crystal, space group, case, functional, remark, result
zirconium oxide, "P21/c, no. 14", "O self-interstitial, Δμ at the growth limit of lowest defect ΔH_f", ML-r2SCAN with HSE06 band edges, further charges may be stable, "defect formation energy ΔH_D,q (q = -1, E_F = E_V) 5.25 eV"
CsNa2VS4 (cesium sodium vanadium sulfide), "I-42m, no. 121", -, ML-r2SCAN+rVV10 shifted to the HSE06 gap, -, real part of the refractive index for E ∥ c at 589 nm 2.39